Estimates, from a fitted model

Keep in mind that the ML-estimated band gap of K₃Ti₆V₃Se₈S₁₈ is 1.2 eV.
yeah BSb₆As₃S₃O₂₄ has an ML-estimated band-gap energy of 4.31 eV
EuAuN₂ — ML-estimated E_g: 2.0 eV
The accepted ML-estimated forbidden gap of RbTi₃InO₈ is 3.71 eV.
The material of interest, CuBSrS₁.₉₈Se₁.₀₂, has an ML-estimated energy gap of 2.31 eV.
Bear in mind that Ag6O14Sr3Tb3 has an ML-estimated E_g of 1.7 eV.
% K₂CeF₅: ML-estimated band gap = 4.48 eV
Fe₃TeO₄ (RT): ML-estimated bandgap = 1.23 eV